Properties predicted by machine learning for materials that may not exist (not calculations)

## triclinic ordered Cs₀.₅Rb₀.₅Sb₂.₅As₂.₅ in P1, (0 0 1) face
ML-r2SCAN+rVV10 results
ionization energy: 3.4 eV

## Rb2Li3Fe5O10 in P31m, (2-1-13) surface
ML-r2SCAN+U+rVV10 results
ionization energy: 4.1 eV

## rhombohedral Sr₃MgTe₄ in R3̄m, (011̄8) face
ML-r2SCAN results
ionization energy: 4.7 eV

## Sb8Bi7CrO24 in P-1, (201) surface
ML-r2SCAN results
ionization energy: 4.4 eV

## NaLuHfMo3O10 in P-1, (001) surface
ML-r2SCAN+U results
ionization energy: 3.7 eV

## orthorhombic ordered Mg₀.₇₅Zn₀.₂₅S in Pmn2₁, (0 1 0) face
ML-r2SCAN results
ionization energy: 6.7 eV

## triclinic CaAlAsO₅ in P1̄, (1 1 0) face
ML-r2SCAN results
ionization energy: 7.2 eV

## monoclinic In₄As₂Se₃ in Cc, (3 1 0) face
ML-r2SCAN+rVV10 results
ionization energy: 5.6 eV